Machine-learning estimates, not calculations

## cubic scandium arsenide (100) on trigonal lanthanum oxysulfide (011̄1)
ML-predicted r2SCAN+rVV10 results
remark: this method failed a lab check: work of separation
W_sep: 1.3 J m⁻²

## cubic tantalum nitride (100) on monoclinic lanthanum tantalate (001)
ML-predicted r2SCAN+rVV10 results
remark: this method failed a lab check: work of separation
W_sep: 1.1 J m⁻²

## hexagonal NbAu₂(101̄0) on cubic niobium(110)
ML-predicted r2SCAN+rVV10 results
W_sep: 4.8 J m⁻²

## monoclinic niobium ditelluride (201̄) on rhombohedral gallium oxide (011̄2)
ML-predicted r2SCAN+rVV10 results
remark: this method failed a lab check: work of separation
W_sep: 0.4 J m⁻²

## hexagonal Nb₃Se₄(101̄0) on monoclinic Ni₃Sn₄(201̄)
ML-predicted r2SCAN+rVV10 results
W_sep: 1.4 J m⁻²

## orthorhombic IrGe(001) on cubic SrMg(100)
ML-predicted r2SCAN+rVV10 results
W_sep: 2.8 J m⁻²

## hexagonal hafnium diboride (112̄0) on hexagonal LiPd(0001)
ML-predicted r2SCAN+rVV10 results
W_sep: 3.8 J m⁻²

## P-421c Pd4S(110) on P42/mnm SnO2(101)
ML-predicted r2SCAN+rVV10 results
remark: this method failed a lab check: work of separation
W_sep: 1.8 J m⁻²

## rhombohedral calcium stannate (101̄4) on cubic silicon(100)
ML-predicted r2SCAN+rVV10 results
W_sep: 1.8 J m⁻²

## tetragonal Ca₂ZnN₂(110) on rhombohedral magnesium cyanamide (011̄2)
ML-predicted r2SCAN+rVV10 results
W_sep: 0.7 J m⁻²

## Ag(001) on TiO2(001) (brookite structure)
ML-predicted r2SCAN+rVV10 results
remark: this method failed a lab check: a work of adhesion's change between two substrates
W_sep: 0.7 J m⁻²

## hexagonal ruthenium(0001) on rhombohedral CaGa₂As₂(112̄0)
ML-predicted r2SCAN+rVV10 results
remark: this method failed a lab check: work of separation
W_sep: 2.7 J m⁻²